Surrogate-model predictions

We ran ML-r2SCAN on vanadium diffusing interstitially in SiC (No. 186) (4H, +2 charge state) and found that its migration barrier is 3.07 eV.
When substitutional Mo on the Ge sublattice diffusing with a Ge vacancy in charge state 0 in germanium is calculated with ML-predicted HSE06, the hopping barrier for long-range diffusion is 1.76 eV.
When the first-neighbour pair formed by the Ni interstitial and the Ta_Mo substitutional defect in 2H-MoS2 is calculated with estimated HSE06 (remark: shallow levels aren't counted), the ε(0/-1) referenced to the valence band edge is 1.2 eV.
When the Br interstitial in charge state +1 in rutile SnO2 is calculated with surrogate r2SCAN, the migration barrier is 0.52 eV.
We ran surrogate HSE06 on an empty O lattice site with Be at a site normally held by In as its nearest neighbour in bixbyite In2O3 and found that its binding energy (Fermi level at mid-gap) is 1.74 eV.
When a nearest-neighbor pair of interstitial Ni and substitutional W on the Hf sublattice in monoclinic HfO2 (P21/c) is calculated with estimated HSE06, the binding energy associated with W_Hf(+1) + Ni_i(+1) → W_Hf–Ni_i(+2) is 0.2 eV.
We ran ML-HSE06 on a complex of Cu on the La sublattice and interstitial O at nearest-neighbour separation in rhombohedral perovskite LaAlO3 and found that its energy lowering upon pairing, Cu_La(-2) + O_i(0) → Cu_La–O_i(-2) is 0.65 eV.
When a single As atom replacing La with the Cl_O substitutional defect as its nearest neighbour in hexagonal La2O3 is calculated with ML-predicted HSE06 (remark: shallow levels aren't counted), the transition level above valence band (+3/+1) is 2.51 eV.
When S atom at an interstitial site, q = 0 in GeO2 (P42/mnm) (rutile) is calculated with estimated HSE06, the diffusion barrier is 0.89 eV.
When interstitial cobalt diffusion in AlN (P63mc) (wurtzite, charge +2) is calculated with ML-estimated r2SCAN, the long-range migration barrier is 1.6 eV.
We ran ML-predicted HSE06 on Se substituting for O with the N_O substitutional defect as its nearest neighbour in baddeleyite (ZrO2) and found that its fixed-charge binding energy for N_O(+4) + Se_O(+2) → N_O–Se_O(+6) is 0.06 eV.
We ran ML-HSE06 on an iron atom at an interstitial site beside a beryllium interstitial in diamond cubic Si (Fd-3m) and found that its binding energy of the +2 complex is 0.3 eV.
When Ag on In's site next to P on As's site in In0.5Ga0.5As, with In and Ga in alternate (001) planes (the real alloy is mostly random) is calculated with surrogate HSE06 (remark: shallow levels aren't counted), the transition level above valence band (-1/-2) is 0.49 eV.
We ran estimated HSE06 on a complex of C occupying one Si site and H at a site normally held by Ge at nearest-neighbour separation in zinc-blende SiGe (F-43m) (an ordered alloy) and found that its pair binding energy at total charge -2 is -0.17 eV.
We ran surrogate HSE06 on O on N's site next to Ta on B's site in bulk hexagonal BN (remark: shallow levels aren't counted) and found that its ε(+1/0) referenced to the valence band edge is 3.59 eV.
When the Al vacancy as a nearest neighbour of the W-on-Al substitution in α-Al2O3 is calculated with ML-estimated HSE06, the E_B (neutral) is 10.15 eV.
When Se migration by the vacancy mechanism in Y2O3 (Ia-3) (bixbyite, on O's site, paired with a vacancy of O, charge +2) is calculated with ML-estimated r2SCAN, the energy barrier for diffusion (excluding formation) is 2.11 eV.
We ran ML-r2SCAN on the +1 state of Co atom at an interstitial site in cuprite Cu2O and found that its rate-limiting migration barrier is 0.64 eV.
We ran ML-estimated HSE06 on substitutional La on the Hf site and Te at a site normally held by O on neighbouring sites in zircon-type HfSiO4 and found that its E_B (neutral) is 2.15 eV.
When scandium substituting for silicon beside carbon on the nitrogen site in orthorhombic Si2N2O is calculated with estimated HSE06 (remark: shallow levels aren't counted), the position of the +1/0 level above the VBM is 0.49 eV.
We ran estimated HSE06 on Pt migration by the interstitial mechanism in SnO (P4/nmm) (tetragonal, charge +2) and found that its activation energy for migration is 1.19 eV.
We ran estimated r2SCAN on B on the Ti site paired with a Ti vacancy in TiSi2 (C54) and found that its hopping barrier for long-range diffusion is 3.24 eV.
When N in place of one C atom next to a Cr atom at an interstitial site in diamond is calculated with surrogate HSE06 (remark: shallow levels aren't counted), the +2/+1 level relative to the VBM is 0.72 eV.
We ran ML-predicted HSE06 on an O_i interstitial beside Y replacing a Si atom in β-Si3N4 and found that its binding energy (positive if they attract) (between neutral defects) is 1.24 eV.